# Neural-network predictions for possibly hypothetical materials (not calculations)

Task: estimate the ML-DFT-r2SCAN result for tetragonal GaPd₈Sr₂Zn₇ in P4/mmm, No. 123.
Answer: unscreened Drude plasma energy 4.62 eV

Task: estimate the ML-DFT-r2SCAN result for tetragonal EuSi₂Zn₂ in I4/mmm, No. 139.
Answer: unscreened Drude plasma energy 3.71 eV

Q: What does ML-r2SCAN+rVV10 give for trigonal BaBi₄In₃La₈ in P-3m1, No. 164?
A: The unscreened Drude plasma energy is 1.58 eV.

Task: estimate the ML-DFT-r2SCAN result for monoclinic AlIrLa₃ in P2₁/m, No. 11.
Answer: unscreened Drude plasma energy 2.51 eV

Q: What does ML-DFT-r2SCAN give for Y5Ni3P20C2 in Cm?
A: The unscreened Drude plasma energy is 1.77 eV.

Q: What does ML-DFT-r2SCAN give for monoclinic Ge₈Mn₇ in C2/m, No. 12?
A: The unscreened Drude plasma energy is 2.76 eV.

Task: estimate the ML-DFT-r2SCAN result for CaLi4Zn5 in P4/mmm.
Answer: unscreened Drude plasma energy 7.09 eV

Q: What does ML-DFT-r2SCAN give for orthorhombic Cu₄Mg₂Sb₃ in Cmce, No. 64?
A: The unscreened Drude plasma energy is 3.80 eV.